Estimated by a model fitted to DFT

Within ML-predicted HSE06, the hafnium-arsenic pair (HfAl–AsN) in wurtzite AlN [P6<sub>3</sub>mc] is found to have a binding energy E<sub>b</sub> ((As<sub>N</sub>-Hf<sub>Al</sub>)<sup>+3</sup> formed from As<sub>N</sub><sup>+2</sup> + Hf<sub>Al</sub><sup>+1</sup>, positive = bound) of -0.79 eV. S on N's site next to a vacancy of O in Si2N2O [Cmc21] was studied in ML-estimated HSE06, where its binding energy E<sub>b</sub> ((S<sub>N</sub>-Vac<sub>O</sub>)<sup>+3</sup> formed from S<sub>N</sub><sup>+1</sup> + Vac<sub>O</sub><sup>+2</sup>, positive = bound) equals -1.18 eV. Within ML-HSE06, the nitrogen-fluorine pair (NGa–FN) in wurtzite GaN is found to have a binding energy E<sub>b</sub> ((F<sub>N</sub>-N<sub>Ga</sub>)<sup>0</sup> formed from F<sub>N</sub><sup>0</sup> + N<sub>Ga</sub><sup>0</sup>, positive = bound) of 3.26 eV. Migration of the bismuth interstitial in α-quartz SiO<sub>2</sub> [P3<sub>2</sub>21] (q=+1) was studied in ML-r2SCAN, where its migration barrier equals 0.59 eV. Migration of the tin interstitial in zincblende ZnSe [F-43m] (q=+2) was studied in ML-r2SCAN, where its migration barrier equals 0.96 eV. The tin-silicon pair (SnAl–SiAl) in α-Al<sub>2</sub>O<sub>3</sub> was studied in ML-estimated HSE06, where its binding energy E<sub>b</sub> ((Si<sub>Al</sub>-Sn<sub>Al</sub>)<sup>-4</sup> formed from Si<sub>Al</sub><sup>-3</sup> + Sn<sub>Al</sub><sup>-1</sup>, positive = bound) equals 0.44 eV. Within ML-HSE06, the sodium-fluorine pair (Na<sub>i</sub>–F<sub>O</sub>) in polar orthorhombic HfO<sub>2</sub> [Pca2<sub>1</sub>] is found to have a binding energy E<sub>b</sub> (E<sub>F</sub> at midgap, positive = bound) of -0.14 eV. Within ML-estimated HSE06, the potassium-lithium pair (K<sub>i</sub>–Li<sub>Ti</sub>) in rutile TiO<sub>2</sub> (remark: shallow levels aren't counted) is found to have a (0/−2) level relative to the valence band maximum of 0.81 eV.